Properties predicted by machine learning for known or invented materials

We ran ML-r2SCAN on Lu2TiO5 (Pnma) and found that its mean linear thermal expansion at 300 K is 6.5 ppm/K.

When the (102) surface of Sc3Au4In (P4/mmm) is calculated with ML-r2SCAN, the surface energy is 1.18 J/m2.

We ran ML-r2SCAN on the (010) face of orthorhombic ordered Rb0.5Li0.5NpS2 (Cmcm, #63) (from the bulk band edges) and found that its ionization potential is 2.45 eV.

When the (02-1) face of triclinic strontium tin titanium oxide Sr8Sn7TiO24 (P-1, #2) is calculated with ML-r2SCAN, the ionization potential is 5.80 eV.